Estimates, from a fitted model

For each compound: ML-estimated volume per atom [Å³ per atom]; ML-estimated Debye θ [K]; ML-estimated highest phonon frequency [cm^-1]; ML-estimated point of fusion [K]
BaLa1.9Nd0.1Cr2O7 | 13.16, 460, 700, 2300
Sr6Si6Hg4O21Cl2 | 14.78, 341, 1000, 1500
LaAl3As2H6O13.3S0.7 | 10.07, 483, 2300, 990
FeGa(BS3)2 | 18.21, 335, 830, 1200
SrEu2CuO5 (Pnma) | 13.49, 358, 610, 1900
FeH3P2S8 (P21/c) | 19.56, 248, 1600, 630
AlAg6BrO4 | 16.10, 197, 650, 1100
CsP2H5S2O6 | 14.70, 241, 2800, 540
NaV3S2O12 | 12.12, 454, 1200, 1100
Cs2Mg2Se6C6N6O3 | 24.8, 161, 2400, 580
Co4ClO6F | 12.44, 379, 900, 1200
Ti-V-Sn compound TiV2Sn (Fm-3m) | 16.00, 353, 290, 1700
Ba3Ga10GeO20 | 13.57, 417, 860, 1800
RbMn6Sb7O24 | 12.58, 445, 760, 1600
CoAsH4Ge5CsO3 | 17.50, 242, 1700, 800
HoFe6Ge6 | 13.98, 445, 330, 1400
LiIrSeO7 | 12.65, 318, 910, 730
Y-Ca compound Y0.8Ca0.2 | 35.5, 215, 160, 1300
LiCrF4 | 10.78, 509, 630, 1200
magnesium nitride Mg2N | 14.32, 572, 520, 1500
titanium barium tin oxide TiBa2SnO6 | 13.35, 517, 740, 2200
Sc2CaBa3FeAs2O5 | 18.48, 314, 570, 1900
GdYb2IO4 | 17.00, 274, 590, 2100
Rb2MnP4O12 | 14.71, 369, 1200, 1100